Estimates, from a fitted model

Columns: ML-estimated ionization energy IE [eV]; ML-estimated energy gap [eV]
(InH(NH2)2)2SnI6: 5.6 1.9
MgZn2P2: 5.3 1.6
RbSnBr3 (Pm-3m): 5.8 1.9
RbS2As: 5.5 2.4
Tl4Ge3Te2Se6: 5.5 1.1
Ni2HgS3: 6.1 0.78
NiAsO3: 7.2 3.4
Cs2KNaF6: 6.8 3.0
Hf2N2S (No. 194): 6.6 3.1
Rb3Sb2H9: 4.8 3.1
Cs2TeCl4: 5.9 2.6
Y2Te3 (diyttrium tritelluride): 5.3 1.1
GeH8C3NCl7: 7.8 4.6
Ba0.7Ho2Cd0.3Te4: 4.9 1.2
AgPtS2: 6.0 1.0
CaH5PbI3N2: 5.8 2.7
MgH6Cl3NO: 7.9 6.6
GaI3Br6: 7.1 1.9
TeCNCl3O6 (Pc): 8.8 3.3
Pb2N2Cl2O7: 7.7 3.9
Zr0.84Sc0.16O1.9346: 7.7 5.2
Li0.75RbNa1.25Sb (No. 225): 2.6 1.1
CuO0.99S0.98N0.99I0.02: 6.1 2.5
TiSe0.26S1.74: 6.3 0.45
Li3GaP2: 4.5 2.2
K0.7Na0.3Cl: 8.0 8.3
Cu1.66Li0.34SnS3: 5.5 1.2
K7TaSb4: 2.7 1.1
Zr0.03Sn0.97S: 4.8 1.1
ZrScSnH6Cl3: 6.5 2.9